Learned estimates of DFT results for materials that may not exist (not calculations)

formula, space group, case, method, remark, result
YAs on CdTe(001), -, -, ML-r²SCAN, -, interface energy 0.13 J/m²
GeS, Pnma, "Mg atom occupying a Ge lattice site (MgGe), in the growth that favours it most", ML-r2SCAN+rVV10 with HSE06 band edges, further charges may be stable, formation energy with Fermi level in mid gap 0.85 eV
Cd2AsI, Pmma, -, ML-HSE06+D3, -, estimated band gap 1.46 eV
TaTi2GaC2, R-3m, -, ML-r²SCAN, -, resistivity at 300 K 19.4 μΩ cm
TlBiTe2(01-12) (R-3m) on NiGe(011) (Pnma), -, -, ML-r2SCAN+rVV10, this method failed a lab check, work of separation 1.06 J/m²
glassy Si0.86Y0.07Zr0.07O0.421N1.03, -, -, ML-r2SCAN with HSE06's shift, a learned potential made the glass; this method failed a lab check, estimated Tauc gap 3.78 eV
YZn(PO4)(SO4), I-4m2, -, ML-HSE06, -, estimated band gap 6.32 eV
O in an hcp Co matrix (T = 650 K), -, -, ML-r²SCAN, -, free energy of segregation to grain boundaries -0.88 eV
YSc2N3, Cmc21, -, ML-r²SCAN, -, electronic permittivity 7.34
PbIrO4, P1, (110) surface plane, ML-r²SCAN, -, surface energy 0.79 J/m²
glassy Si47Te39Se14, -, -, ML-r2SCAN+rVV10, a learned potential made the glass, density 3.90 g/cm³
glassy Ge9As45Se46, -, -, ML-r2SCAN with HSE06's shift, a learned potential made the glass; this method failed a lab check, estimated Tauc gap 1.40 eV
LaAlSe3, P21/c, -, ML-HSE06+D3, -, estimated band gap 2.70 eV
Ge(110) (Fd-3m) covered by CdS(11-20) (P63mc), -, -, ML-r2SCAN+rVV10 with HSE06 band edges, -, valence offset (film less substrate) -1.99 eV
BaMoO3(110) (Pm-3m) on MoO3(100) (Pnma), -, -, ML-r2SCAN+rVV10, this method failed a lab check, work of separation 1.43 J/m²
Rb2Ge2Te5, C2/c, -, ML-r2SCAN+rVV10, -, formation energy -0.53 eV per atom
In3O4Br, Cmcm, -, ML-r²SCAN, -, bulk modulus 99 GPa
"CdS–Al0.4375Ga0.5625As heterointerface, strained to MgS0.9375Te0.0625 (110)", -, -, ML-HSE06 with spin–orbit coupling, this method failed a lab check, hole barrier from the first layer into the second -1.21 eV
YThO3I, P-3m1, -, ML-DD-r2SCANH with spin-orbit coupling, -, estimated band gap 4.35 eV
AlSiNSeF2, C2, "(100) surface, from the bulk band edges", ML-r2SCAN+rVV10, -, ionization potential 7.33 eV
V3W3Cr2, Immm, (114) surface plane, ML-PBEsol, -, surface energy 3.54 J/m²
BaCr7SnO24, Pna21, interstitial As (As_i), "an ML model of the study of a defect (r2SCAN, against HSE06's band edges)", further charges may be stable, "defect's formation energy in mid-gap, under the growth that favours it 1.23 eV"
Th4Pt3AuTlBi, Pm, -, ML-r²SCAN, -, formation energy -1.02 eV per atom
ML ZrS3 supported on Al(100), -, -, ML-r2SCAN+rVV10 with HSE06 band edges, this method failed a lab check, electron barrier 0.11 eV